Approximate values from a learned model for real and hypothetical materials (not first-principles results)

compound & symmetry & functional & remark & result \\
\hline
Sb/O-terminated diamond(110) contact & - & ML-r²SCAN & - & interfacial energy γ 1.03 J m-2 \\
BSiBaO$_{x}$ glass (B:Si:Ba = 50:37:13) & - & ML-r2SCAN+rVV10 & a learned potential made the glass & formation energy E$_{f}$ -2.82 eV atom⁻¹ \\
TlRa$_{2}$BiO$_{6}$ & I4/m & ML-r²SCAN & - & enthalpy of formation -1.82 eV atom⁻¹ \\
CaAl$_{2}$Ti$_{2}$O$_{8}$ & P-3 & ML-r²SCAN & - & isotropic average of the lattice thermal conductivity tensor at 300 K without isotopic disorder (phonon Boltzmann equation, r2SCAN meta-GGA) 6.9 W m⁻¹ K⁻¹ \\